Estimated by a model fitted to DFT

Gd3NbO7 (010) (Cmcm)/BaGeF6 (10-10) (R-3m)
functional: ML-estimated r²SCAN+rVV10
interfacial work of separation: 1.14 J/m^2

Pa-3 MgTe2(100) on I-42d SiO2(110)
functional: ML-estimated r²SCAN+rVV10
interfacial work of separation: 1.33 J/m^2

AgCd2GaS4 (110) (Pmn21)/InN (10-10) (P63mc)
functional: ML-estimated r²SCAN+rVV10
interfacial work of separation: 1.18 J/m^2

MoB (001) (I41/amd)/LiF (100) (Fm-3m)
functional: ML-estimated r²SCAN+rVV10
remark: this method failed a lab check: work of separation
interfacial work of separation: 0.29 J/m^2

IrO2 (100) (P42/mnm)/KMgF3 (110) (Pm-3m)
functional: ML-estimated r²SCAN+rVV10
remark: this method failed a lab check: work of separation
interfacial work of separation: 1.78 J/m^2

Ru7B3 (0001) (P63mc)/Ar (111) (Fm-3m)
functional: ML-estimated r²SCAN+rVV10
remark: this method failed a lab check: work of separation
interfacial work of separation: 0.23 J/m^2

CoAl (100) (Pm-3m)/PtSn (10-11) (P63/mmc)
functional: ML-estimated r²SCAN+rVV10
interfacial work of separation: 3.79 J/m^2

NbRh3 (111) (Pm-3m)/ZrIr3 (100) (Pm-3m)
functional: ML-estimated r²SCAN+rVV10
interfacial work of separation: 5.21 J/m^2

MoO2 (100) (P42/mnm)/CaCl2 (010) (Pnnm)
functional: ML-estimated r²SCAN+rVV10
remark: this method failed a lab check: work of separation
interfacial work of separation: 0.61 J/m^2

Nb (110)/Li2O (111) interface
functional: ML-estimated r²SCAN+rVV10
remark: this method failed a lab check: a work of adhesion's change between two substrates
interfacial work of separation: 0.66 J/m^2

Pm-3m MgAg(100) on Fm-3m KCl(100)
functional: ML-estimated r²SCAN+rVV10
remark: this method failed a lab check: work of separation
interfacial work of separation: 0.26 J/m^2

K2PtCl6 (100) (Fm-3m)/AuBr (001) (P42/ncm)
functional: ML-estimated r²SCAN+rVV10
interfacial work of separation: 0.14 J/m^2

ScNi2 (100) (Fd-3m)/DyCl3 (021) (Cmcm)
functional: ML-estimated r²SCAN+rVV10
remark: this method failed a lab check: work of separation
interfacial work of separation: 1.21 J/m^2

Sc (0001)/Pd-terminated PdCoO2 (0001) interface
functional: ML-estimated r²SCAN+rVV10
remark: this method has passed no lab check, and failed one on pairs that react
interfacial work of separation: 5.83 J/m^2

Fe (110)/MoN (0001) interface
functional: ML-estimated r²SCAN+rVV10
remark: this method has passed no lab check, and failed one on pairs that react
interfacial work of separation: 4.05 J/m^2

TaN (10-10) (P-6m2)/CaTi2O4 (010) (Cmcm)
functional: ML-estimated r²SCAN+rVV10
interfacial work of separation: 2.27 J/m^2